Calculated results with some random noise added

## β-gallia (C2/m, No. 12), chlorine atom occupying an oxygen lattice site adjacent to a tin atom occupying a gallium lattice site
approximate HSE results
binding energy of the complex (neutral pair from neutral constituents, isolated defects minus complex): -1.47 eV

## monoclinic zirconium oxide, calcium atom occupying a zirconium lattice site adjacent to a silicon atom occupying a zirconium lattice site
approximate HSE results
binding energy of the complex ((Ca_Zr–Si_Zr)⁻² from Ca_Zr⁻² + Si_Zr⁰, isolated defects minus complex): 0.26 eV

## IGZO (InGaZnO₄) (P2/m, No. 10), antisite zinc on the gallium sublattice adjacent to an oxygen-site vacancy, ordered alloy phase
approximate HSE results
binding energy of the complex (Fermi energy at the conduction band edge, isolated defects minus complex): 0.17 eV

## o-hafnium dioxide (Pca2₁, No. 29), nitrogen atom occupying an oxygen lattice site adjacent to an oxygen-site vacancy
approximate HSE results
remark: N_O–v_O(+5) may not be converged; a level of N_O–v_O may be missing
binding energy of the complex ((N_O–V_O)⁺⁵ from N_O⁺³ + V_O⁺², isolated defects minus complex): -0.25 eV

## 4H-silicon carbide (P6₃mc, No. 186), arsenic atom occupying a silicon lattice site adjacent to an oxygen atom occupying a carbon lattice site
approximate HSE results
binding energy of the complex (neutral pair from neutral constituents, isolated defects minus complex): 1.78 eV

## silicon (Si), tin at a substitutional site adjacent to the vacancy
approximate HSE results
binding energy of the complex (neutral pair from neutral constituents, isolated defects minus complex): 0.8 eV

## zinc-blende InP (F-43m), C on P's site next to O on P's site
approximate HSE results
binding energy of the complex ((C_P–O_P)⁰ from C_P⁻¹ + O_P⁺¹, isolated defects minus complex): 0.32 eV

## α-aluminium oxide (R-3c, No. 167), carbon atom occupying an aluminum lattice site adjacent to the oxygen self-interstitial
approximate HSE results
remark: some electrons of C_Al–O_i(-5) may be the host's own; C_Al–O_i(-5) may not be converged; the host may rearrange around C_Al(-3)
binding energy of the complex ((C_Al–Oᵢ)⁻⁵ from C_Al⁻³ + Oᵢ⁻², isolated defects minus complex): -0.32 eV